ML estimates (not first-principles results).

TcW on amorphous ZrO2
functional: ML-DFT (r2SCAN)
remark: a learned potential made the glass
unrelaxed interfacial separation energy per unit area: 3.0 J m⁻²

Pu7Mg4TaO24 (Cc)
functional: ML-DFT (r2SCAN)
mean linear CTE at 300 K: 7 10⁻⁶/K

In0.3125Al0.125Ga0.5625P0.6875Sb0.3125/In0.8125Ga0.1875As0.25P0.75 on MgS(110)
functional: ML-HSE06 + spin-orbit coupling
remark: this method failed a lab check
valence band offset ΔE_v (positive if lower in In₀.₈₁₂₅Ga₀.₁₈₇₅As₀.₂₅P₀.₇₅): 0.4 eV

Mg(101̄0)/monolayer Bi₂Te₃
functional: ML-r²SCAN+rVV10 with HSE06 band edges
remark: this method failed a lab check
n-SBH: -0.9 eV

Sc2Rh3Ge5 (C2/c)
functional: ML-DFT (r2SCAN)
bulk modulus B_0: 136 GPa

a-Zr₁₂.₇B₁₁.₆Si₁₀.₉O₆₄.₇
functional: ML-r²SCAN+rVV10
remark: a learned potential made the glass
mass density ρ_m: 3.3 g/cc

Ag₂Au₄Zn₅ (No. 10)
functional: ML-PBEsol + spin-orbit coupling
electrical resistivity at 300 K: 12 uOhm cm

TiZn₃ (No. 59), (001) slab
functional: ML-DFT (r2SCAN)
work function: 4.2 eV

Zr₃ScN₄ (No. 12)
functional: ML-DFT (r2SCAN)
bulk modulus B_0: 250 GPa

a-Si₀.₈Al₀.₂O₁.₆₃N₀.₁₈ in contact with Si
functional: ML-r²SCAN with hybrid band edges
remark: a learned potential made the glass; this method failed a lab check
electron injection barrier: 2.6 eV

a-GeTeS (atomic ratio Ge:Te:S = 5:34:61)
functional: ML-r²SCAN+rVV10
remark: a learned potential made the glass
Young's modulus: 15 GPa

Mg0.125Zn0.875O/In0.0625Ga0.9375N on GaN(0001)
functional: ML-HSE06 + spin-orbit coupling
remark: this method failed a lab check
valence band offset ΔE_v (positive if lower in In₀.₀₆₂₅Ga₀.₉₃₇₅N): -0.1 eV